Calculated results with some random noise added

1. Al₂O₃ [C2/m], Caᵢ migration, θ-phase, 2+ charge state: approximate HSE E_mig along [0 1 0] 0.78 eV
2. SrTiO3 [I4/mcm], Cl migration by the interstitial mechanism, tetragonal, charge -1: approximate HSE energy barrier for three-dimensional migration 1.71 eV
3. Y2O3 [Ia-3], In migration by the interstitial mechanism, bixbyite, charge +1: approximate r²SCAN energy barrier for three-dimensional migration 0.98 eV
4. GaP [F-43m], In migration by the interstitial mechanism, zinc-blende, charge +1: approximate r²SCAN energy barrier for three-dimensional migration 1.35 eV